Surrogate-model predictions

I4/mcm Ta2Si(112) on Fm-3m Pt(111) by surrogate r2SCAN+rVV10 -> work of separation 5.14 J/m2